Estimated by a model fitted to DFT

| formula | space group | case | theory | remark | (0/-1) acceptor level below the conduction band [eV] |
|---|---|---|---|---|---|
| 4H-SiC | #186 | pair made of Al at the C position and an interstitial vanadium atom | ML-predicted DFT-HSE06 | shallow levels aren't counted | 0.17 |